Formula	Method	Remark	Work of separation W_sep without relaxation [J/m^2]
a-HfO2–crystalline In3Re interface	ML-r2SCAN	a learned potential made the glass	0.64
Fe3Mg on amorphous ZrO2 with 4.5 O/nm² between them	ML-r2SCAN	a learned potential made the glass	3.29
a-HfO2–crystalline MoTa interface	ML-r2SCAN	a learned potential made the glass	2.89
a-HfO2–Al3Os interface, with 7 interfacial O atoms per nm²	ML-r2SCAN	a learned potential made the glass	3.20
largely disordered Y3Ru on amorphous HfO2 with 4.5 O/nm² between them	ML-r2SCAN	a learned potential made the glass	3.94
a-SiO2–Pb3Ru interface	ML-r2SCAN	a learned potential made the glass	0.04
a-ZrO2–Bi3Ir interface	ML-r2SCAN	a learned potential made the glass	0.13
a-Al2O3–Ir3Sb interface	ML-r2SCAN	a learned potential made the glass	0.44
a-HfSiO4–Be3Hf interface	ML-r2SCAN	a learned potential made the glass	2.55
a-HfSiO4–PdW interface	ML-r2SCAN	a learned potential made the glass	0.79
a-HfO2–La3Si interface, with 4.5 interfacial O atoms per nm²	ML-r2SCAN	a learned potential made the glass	3.50
largely disordered Zr3Pt on amorphous HfO2 with 4.5 O/nm² between them	ML-r2SCAN	a learned potential made the glass	3.87